Estimates from a network trained on simulations for possibly hypothetical materials (not calculations).

ML-HSE06 predicts that Mg2GeTe2Se2 (space group C2) has an electronic dielectric constant of 6.1. ML-HSE06 gives Sc5Au6C3N15 (space group Imm2) an electronic dielectric constant of 6.4. ML-HSE06 predicts that Al4In2S3O6 (space group P-3c1) has an electronic dielectric constant of 3.9. ML-HSE06 predicts that NaBaAlWO6 (space group P1) has an electronic dielectric constant of 3.8. ML-r²SCAN predicts that NaLa2VO6 (space group P-1) has an electronic dielectric constant of 3.8. ML-r²SCAN predicts that Sr3Eu3Mg2MnW3O18 (space group P1) has an optical dielectric constant calculated with r2SCAN of 6.1. ML-r²SCAN gives Ac4TeSeO12 (space group C2/m) an optical dielectric constant calculated with r2SCAN of 4.0. ML-r2SCANh gives Cs2InPu3O12 (space group P1) an electronic dielectric constant of 4.2. ML-HSE06 gives Li14V2O3N6 (space group P-3) an electronic dielectric constant of 4.0. ML-r2SCAN and r2SCAN+rVV10 gives Rb2Ni3Se4 (space group Pc) an electronic dielectric constant of 7.5. ML-r²SCAN gives SrLiScO2Te (space group Cmcm) an electronic dielectric constant of 5.2. ML-HSE06 gives alpha-LiVO(PO4) an electronic dielectric constant of 3.7.